tungsten disilicide/3C-SiC (110) contact
functional: ML-r2SCAN with HSE06 band edges
remark: this method failed a lab check
Schottky barrier height for electrons: 0.62 eV

Ti3Rh2Pt2 (space group C2/m)
functional: ML-DFT (r2SCAN)
E_form: -0.88 eV per atom